## YW2TiO8 (space group P2/c)
ML-r2SCAN+U shifted to the HSE06 gap results
optical birefringence at 589 nm: 0.45

## B9H7ClCuN3O2 (space group P-1)
ML-r2SCAN+rVV10 shifted to the HSE06 gap results
optical birefringence at 589 nm: 0.186

## Ba3Y4O9 (space group R-3)
ML-r2SCAN shifted to the HSE06 gap results
optical birefringence at 589 nm: 0.028

## ordered Rb0.5Li1.5Se (space group C2/m)
ML-r2SCAN shifted to the HSE06 gap results
optical birefringence at 589 nm: 0.0233

## C12H18ClRuO (space group P-1)
ML-r2SCAN+rVV10 shifted to the HSE06 gap results
optical birefringence at 589 nm: 0.164

## Se4H5In2O3P (space group P21/c)
ML-r2SCAN+rVV10 shifted to the HSE06 gap results
optical birefringence at 589 nm: 0.175

## GaBa2InO5 (space group R3m)
ML-r2SCAN shifted to the HSE06 gap results
optical birefringence at 589 nm: 0.032

## K2Mo(IO3)6 (space group R-3)
ML-r2SCAN shifted to the HSE06 gap results
optical birefringence at 589 nm: 0.080

## HBr3O8 (space group P21/c)
ML-r2SCAN+rVV10 shifted to the HSE06 gap results
optical birefringence at 589 nm: 0.235

## C14Br9F5Si2O2 (space group P21)
ML-r2SCAN+rVV10 shifted to the HSE06 gap results
optical birefringence at 589 nm: 0.236

## BaTaCuRhF11 (space group C2/m)
ML-r2SCAN shifted to the HSE06 gap results
optical birefringence at 589 nm: 0.31

## RbSi3As3 (space group P-3m1)
ML-r2SCAN+rVV10 shifted to the HSE06 gap results
optical birefringence at 589 nm: 0.53

## CsNiAlF6 (space group P312)
ML-r2SCAN+U shifted to the HSE06 gap results
optical birefringence at 589 nm: 0.0068

## C7H10Al3FNO12As3 (space group P-1)
ML-r2SCAN+rVV10 shifted to the HSE06 gap results
optical birefringence at 589 nm: 0.099

## NaLiPaCl6 (space group P-31c)
ML-r2SCAN+rVV10 shifted to the HSE06 gap results
optical birefringence at 589 nm: 0.0191

## AcTiNb4V4O11 (space group Immm)
ML-r2SCAN+U shifted to the HSE06 gap results
optical birefringence at 589 nm: 0.82

## Ag3Bi7Se12 (space group C2/m)
ML-r2SCAN shifted to the HSE06 gap results
optical birefringence at 589 nm: 0.68

## Li4SnSe4 (space group P21/c)
ML-r2SCAN+rVV10 shifted to the HSE06 gap results
optical birefringence at 589 nm: 0.076

## LaScTeO6 (space group P21)
ML-r2SCAN shifted to the HSE06 gap results
optical birefringence at 589 nm: 0.043

## AcVTeO6 (space group Cc)
ML-r2SCAN+U shifted to the HSE06 gap results
optical birefringence at 589 nm: 0.139

## MnCoTeF2 (space group C2/m)
ML-r2SCAN+rVV10 shifted to the HSE06 gap results
optical birefringence at 589 nm: 0.95

## Ti2PS10 (space group P21212)
ML-r2SCAN+rVV10 shifted to the HSE06 gap results
optical birefringence at 589 nm: 0.46

## K6In2Te6N2O21 (space group P-1)
ML-r2SCAN shifted to the HSE06 gap results
optical birefringence at 589 nm: 0.098

## K3ThF7 (space group Imm2)
ML-r2SCAN shifted to the HSE06 gap results
optical birefringence at 589 nm: 0.0058